| Formula | Theory | Remark | Predicted optical band gap E$_{g}$ from the Tauc plot [eV] |
|---|---|---|---|
| amorphous As$_{39}$In$_{7}$Te$_{54}$ | ML-r2SCAN with HSE06's shift | a learned potential made the glass; this method failed a lab check | 0.72 |
| amorphous Hf$_{0.35}$Zr$_{0.33}$Lu$_{0.32}$O$_{1.84}$ | ML-r2SCAN with HSE06's shift | a learned potential made the glass; this method failed a lab check | 5.29 |
| amorphous Na$_{0.68}$Ga$_{0.17}$W$_{0.15}$O$_{1.045}$ | ML-r2SCAN with HSE06's shift | a learned potential made the glass; this method failed a lab check | 4.19 |
| amorphous Si$_{0.5}$B$_{0.25}$Ca$_{0.25}$O$_{1.625}$ | ML-r2SCAN with HSE06's shift | a learned potential made the glass; this method failed a lab check | 6.86 |
| amorphous Zr$_{0.56}$Si$_{0.35}$Ba$_{0.09}$O$_{1.91}$ | ML-r2SCAN with HSE06's shift | a learned potential made the glass; this method failed a lab check | 5.45 |
| amorphous B66H17Al11P6 oxide | ML-r2SCAN with HSE06's shift | a learned potential made the glass; this method failed a lab check | 7.55 |
| amorphous Ge13Si8Te72Se7 | ML-r2SCAN with HSE06's shift | a learned potential made the glass; this method failed a lab check | 0.71 |
| amorphous Al$_{0.77}$Si$_{0.23}$O$_{x}$N$_{y}$ (N/(N+O) = 0.31) | ML-r2SCAN with HSE06's shift | a learned potential made the glass; this method failed a lab check | 4.97 |
| amorphous In$_{21}$S$_{60}$Se$_{19}$ | ML-r2SCAN with HSE06's shift | a learned potential made the glass; this method failed a lab check | 1.74 |
| amorphous Si$_{0.79}$Sr$_{0.12}$B$_{0.09}$O$_{1.835}$ | ML-r2SCAN with HSE06's shift | a learned potential made the glass; this method failed a lab check | 6.97 |
| amorphous Hf$_{0.43}$Al$_{0.41}$Ti$_{0.16}$O$_{1.795}$ | ML-r2SCAN with HSE06's shift | a learned potential made the glass; this method failed a lab check | 4.31 |
| amorphous Co58Mg42 oxide | ML-r2SCAN with HSE06's shift | a learned potential made the glass; this method failed a lab check | 3.74 |
| amorphous Zr$_{0.52}$Hf$_{0.22}$Y$_{0.2}$Ti$_{0.06}$O$_{1.9}$ | ML-r2SCAN with HSE06's shift | a learned potential made the glass; this method failed a lab check | 4.71 |
| amorphous B$_{0.5}$Si$_{0.25}$Al$_{0.15}$La$_{0.1}$O$_{1.625}$ | ML-r2SCAN with HSE06's shift | a learned potential made the glass; this method failed a lab check | 6.81 |
| amorphous Sb$_{13}$Se$_{14}$Te$_{26}$Zn$_{47}$ | ML-r2SCAN with HSE06's shift | a learned potential made the glass; this method failed a lab check | 1.29 |
| amorphous Ge$_{3}$S$_{53}$Si$_{44}$ | ML-r2SCAN with HSE06's shift | a learned potential made the glass; this method failed a lab check | 2.35 |